Estimates from a network trained on simulations for materials that may not exist (not first-principles results).

Within ML-HSE, the (01-1) surface of Fe9Al7O24 (P1) (from the bulk band edges) is found to have an ionization energy of 7.51 eV. Within ML-r²SCAN, Rb3GeH7 (C2/m) is found to have a hole mass of 2.89 m_e. Within ML-DD-RSH-CAM, Li on Mg's site in Mg2C (Fm-3m) (remark: further charges may be stable) is found to have a transition level above valence band (0/-1) of 0.06 eV. Within ML-r²SCAN, La3WO9B (P63) is found to have an electronic permittivity of 4.13.